Surrogate-model predictions

With ML-r2SCAN+rVV10, we obtain for Fm-3m ThN(100) on P63/mmc Lu(10-10) a separation work of 2.3 J m⁻².